Output of a DFT surrogate for possibly hypothetical materials (not first-principles results).

compound	space group	method	DOS(E$_{F}$) [per eV per atom]
SbGe$_{7}$	No. 215	ML-r²SCAN+rVV10	0.176